Surrogate-model predictions

When a complex of substitutional N on the B sublattice and Si in place of one B atom in bulk hexagonal BN is calculated with ML-estimated HSE06, the complex binding energy, N_B(0) + Si_B(0) → N_B–Si_B(0) is 1.08 eV. When C at an interstitial site next to the Si vacancy in silicon is calculated with estimated HSE06, the binding energy in the neutral charge state is 3.23 eV. We ran ML-predicted HSE06 on a complex of a Re atom occupying a Si site and an extra, interstitial N atom in 4H-SiC (remark: shallow levels aren't counted) and found that its ε(+1/0) − E_V is 1.34 eV. We ran ML-predicted r2SCAN on the interstitial Cu atom, q = +2 in BAs (zinc-blende) and found that its rate-limiting migration barrier is 1.28 eV. When a Zn_Si substitution next to a nitrogen interstitial in low quartz (SiO2) is calculated with surrogate HSE06, the binding energy of the pair in charge state -3 is -1.53 eV. We ran ML-estimated HSE06 on the nearest-neighbour pair of the Ag_Ge substitutional defect and the B-on-Ge substitution in germanium and found that its pair binding energy (Ag_Ge(0) + B_Ge(-1) → Ag_Ge–B_Ge(-1)) is 0.14 eV. When interstitial W diffusion in GaSb (space group F-43m) (zinc-blende, charge 0) is calculated with ML-estimated HSE06, the long-range migration barrier is 0.97 eV. When Nb_int, q = +4 in Ga2O3 (space group C2/m) (β-phase) is calculated with estimated r2SCAN, the migration barrier is 1.33 eV. We ran ML-HSE06 on a nearest-neighbor pair of Cd on the Zr site and a Be_Zr substitution in monoclinic ZrO2 (remark: shallow levels aren't counted) and found that its thermodynamic 0/-1 level above the valence band is 1.21 eV. When one Zr atom in place of a host Al atom with Li at a site normally held by Al as its nearest neighbour in α-Al2O3 is calculated with ML-predicted HSE06, the binding energy (positive if they attract) (Li_Al(+1) + Zr_Al(+1) → Li_Al–Zr_Al(+2)) is 0.08 eV. We ran ML-estimated HSE06 on Cl on N's site next to Sc on Ga's site in α-GaN (remark: shallow levels aren't counted) and found that its +2/0 charge-state transition energy above the VBM is 3.01 eV. We ran surrogate HSE06 on Al on Zn's site next to S on O's site in wurtzite ZnO and found that its binding energy (Fermi level at the valence band's top) is -0.49 eV. We ran surrogate HSE06 on a nearest-neighbor pair of interstitial manganese and substitutional tungsten on the hafnium sublattice in HfZrO4 (space group Pc) (an ordered alloy) and found that its energy released by the reaction W_Hf(+2) + Mn_i(+1) → W_Hf–Mn_i(+3) is 0.5 eV. We ran ML-estimated HSE06 on the 1NN complex of a single Ag atom replacing In with one Si atom in place of a host Ga atom in InGaZnO4 (space group P2/m) (an ordered alloy) (remark: shallow levels aren't counted) and found that its transition level above valence band (+2/+1) is 0.08 eV. When the +4 state of interstitially diffusing Hf in Si2N2O (space group Cmc21) (orthorhombic) is calculated with ML-estimated HSE06, the migration barrier is 1.52 eV. When C substituting for In next to a N interstitial in cubic In2O3 is calculated with ML-HSE06, the equilibrium binding energy at the conduction band's bottom is 2.52 eV. We ran ML-HSE06 on one O atom in place of a host N atom directly beside K substituting for Al in wurtzite AlN (remark: shallow levels aren't counted) and found that its 0/-1 charge-state transition energy above the VBM is 1.43 eV. When one La atom in place of a host Cu atom with Ag occupying one Cu site as its nearest neighbour in cuprite Cu2O is calculated with ML-estimated HSE06, the pair binding energy (Ag_Cu(0) + La_Cu(0) → Ag_Cu–La_Cu(0)) is 0.21 eV. We ran estimated HSE06 on a nearest-neighbor pair of interstitial O and a Na_i interstitial in zinc-blende SiGe (an ordered alloy) and found that its binding energy of the +1 complex is 0.33 eV. We ran ML-HSE06 on the nearest-neighbour pair of the Si_Al substitutional defect and Ge on the Al sublattice in rhombohedral LaAlO3 (space group R-3c) (remark: shallow levels aren't counted) and found that its transition level above valence band (+2/+1) is 4.85 eV. When a complex of a C_W substitution and a Sr_W substitution in 2H-WS2 (space group P63/mmc) is calculated with surrogate HSE06, the E_B (neutral) is 1.79 eV. When the nearest-neighbour pair of Cr at an interstitial site and Mg substituting for Hf in monoclinic HfO2 is calculated with surrogate HSE06 (remark: shallow levels aren't counted), the position of the -1/-2 level above the VBM is 4.42 eV. When Zr replacing a Cd atom next to a Li_i interstitial in zinc-blende CdTe (space group F-43m) is calculated with ML-HSE06, the binding energy of the complex formed via Zr_Cd(+2) + Li_i(+1) → Zr_Cd–Li_i(+3) is -0.61 eV. We ran surrogate HSE06 on a complex of Be substituting for C and Zr replacing a C atom in cubic diamond (C) (remark: shallow levels aren't counted) and found that its -1/-2 ionization level above the VBM is 5.02 eV.